| formula | theory | remark | electron barrier from the first layer into the second [eV] |
|---|---|---|---|
| InAs0.0625P0.9375/Al0.875Ga0.125As interface, (001) orientation, at the in-plane lattice constant of In0.375Al0.625As | ML-HSE06 + spin-orbit coupling | this method failed a lab check | 0.40 |
| In0.75Ga0.25Sb/In0.5Ga0.5Sb interface, (001) orientation, at the in-plane lattice constant of In0.625Al0.375Sb | ML-HSE06 + spin-orbit coupling | this method failed a lab check | 0.02 |
| In0.125Ga0.875N/Al0.5625Ga0.4375N interface, (0001) orientation, at the in-plane lattice constant of Al0.25Ga0.75N | ML-HSE06 + spin-orbit coupling | this method failed a lab check | 1.05 |
| In0.5Al0.125Ga0.375As/Al0.5Ga0.5As0.4375Sb0.5625 interface, (001) orientation, at the in-plane lattice constant of In0.28Al0.72As | ML-HSE06 + spin-orbit coupling | this method failed a lab check | 0.80 |
| Hg0.1875Cd0.8125Se/indium arsenide interface, (110) orientation, at the in-plane lattice constant of GaSb | ML-HSE06 + spin-orbit coupling | this method failed a lab check | -0.14 |
| In0.3125Ga0.6875As/AlAs0.9375P0.0625 on InP(001) | ML-HSE06 + spin-orbit coupling | this method failed a lab check | 0.55 |
| Al0.875Ga0.125N/gallium arsenide interface, (110) orientation, at the in-plane lattice constant of GaAs | ML-HSE06 + spin-orbit coupling | this method failed a lab check | -0.80 |
| Si0.25Ge0.6875Sn0.0625/Si0.53125Ge0.46875 interface, (001) orientation, at the in-plane lattice constant of Ge | ML-HSE06 + spin-orbit coupling | this method failed a lab check | -0.39 |
| In0.1875Al0.75Ga0.0625As/Si0.34375Ge0.65625 interface, (001) orientation, at the in-plane lattice constant of Si0.75Ge0.25 | ML-HSE06 + spin-orbit coupling | this method failed a lab check | 0.02 |
| Si0.0625Ge0.84375Sn0.09375/ZnS0.125Se0.875 interface, (110) orientation, at the in-plane lattice constant of GaAs | ML-HSE06 + spin-orbit coupling | this method failed a lab check | 0.14 |
| GaAs0.5625P0.4375/Al0.6875Ga0.3125As0.625P0.375 interface, (001) orientation, at the in-plane lattice constant of In0.3125Ga0.6875As | ML-HSE06 + spin-orbit coupling | this method failed a lab check | -0.03 |
| In0.1875Ga0.8125As0.5625P0.4375/Hg0.25Mg0.75Se interface, (001) orientation, at the in-plane lattice constant of Hg0.25Mg0.75Se | ML-HSE06 + spin-orbit coupling | this method failed a lab check | 0.09 |
| In0.125Ga0.875As/In0.1875Al0.6875Ga0.125As on GaAs(001) | ML-HSE06 + spin-orbit coupling | this method failed a lab check | 0.38 |
| In0.4375Al0.5625As/In0.125Al0.3125Ga0.5625As interface, (001) orientation, at the in-plane lattice constant of GaAs | ML-HSE06 + spin-orbit coupling | this method failed a lab check | -0.02 |
| GaAs/Al0.1875Ga0.8125As0.875P0.125 on GaAs(001) | ML-HSE06 + spin-orbit coupling | this method failed a lab check | 0.19 |
| Al0.0625Ga0.9375As/GaSb on In0.5625Al0.4375P(001) | ML-HSE06 + spin-orbit coupling | this method failed a lab check | 0.28 |
| In0.3125Al0.5Ga0.1875As/Al0.9375Ga0.0625As interface, (001) orientation, at the in-plane lattice constant of In0.28Ga0.72As | ML-HSE06 + spin-orbit coupling | this method failed a lab check | 0.02 |
| In0.625Ga0.375As/Al0.25In0.75As0.625Sb0.375 interface, (001) orientation, at the in-plane lattice constant of GaAs | ML-HSE06 + spin-orbit coupling | this method failed a lab check | 0.30 |
| HgS/CdTe on CdTe(001) | ML-HSE06 + spin-orbit coupling | this method failed a lab check | 1.43 |
| InAs0.125P0.875/GaAs0.125Sb0.875 interface, (001) orientation, at the in-plane lattice constant of GaAs0.75Sb0.25 | ML-HSE06 + spin-orbit coupling | this method failed a lab check | 0.49 |
| In0.8125Ga0.1875As/AlAs0.4375Sb0.5625 interface, (001) orientation, at the in-plane lattice constant of In0.035Al0.965As | ML-HSE06 + spin-orbit coupling | this method failed a lab check | 0.68 |
| In0.5625Al0.4375P/aluminum arsenide interface, (110) orientation, at the in-plane lattice constant of Al0.75Ga0.25P | ML-HSE06 + spin-orbit coupling | this method failed a lab check | -0.02 |
| Si0.125Ge0.875/Hg0.0625Mg0.9375S0.5625Se0.4375 interface, (001) orientation, at the in-plane lattice constant of Si0.75Ge0.25 | ML-HSE06 + spin-orbit coupling | this method failed a lab check | -0.01 |
| CdS0.6875Se0.3125/InP0.5Sb0.5 interface, (001) orientation, at the in-plane lattice constant of GaAs | ML-HSE06 + spin-orbit coupling | this method failed a lab check | 0.28 |